Estimated by a model fitted to DFT

| compound | space group | system | theory | remark | result |
|---|---|---|---|---|---|
| HfSiO4 | I41/amd | nearest-neighbour pair of substitutional Zn on the Hf site and B substituting for Hf | ML-HSE06 | shallow levels aren't counted | transition level for +1/0 relative to the VBM 0.61 eV |
| zinc-blende GaP | - | Si on Ga's site next to interstitial F | surrogate HSE06 | shallow levels aren't counted | thermodynamic charge transition level (+2/0) from the valence band 0.02 eV |
| cubic BAs | F-43m | vacancy on the B sublattice adjacent to a single Nb atom replacing B | ML-predicted HSE06 | shallow levels aren't counted | +1/0 charge-state transition energy above the VBM 0.36 eV |
| α-Al2O3 | R-3c | Fe on Al's site next to a vacancy of Al | ML-HSE06 | shallow levels aren't counted | +2/+1 level, VBM-referenced 0.61 eV |
| monoclinic ZrO2 | - | 1NN complex of a single Al atom replacing Zr with a vacancy left by a missing Zr atom | ML-estimated HSE06 | - | binding energy of the complex formed via Al_Zr(-1) + v_Zr(-2) → Al_Zr–v_Zr(-3) 0.7 eV |
| Si | - | Sn on the Si site paired with a Si vacancy in charge state -2, diamond-cubic | ML-estimated HSE06 | - | migration barrier 1.6 eV |
| fluorite CaF2 | - | Re interstitial, q = +3 | surrogate r2SCAN | - | diffusion barrier 2.17 eV |
| zinc-blende ZnSe | F-43m | Ga_Se-Ge_Zn complex | estimated HSE06 | shallow levels aren't counted | energy of the +2/+1 transition above the valence band top 0.21 eV |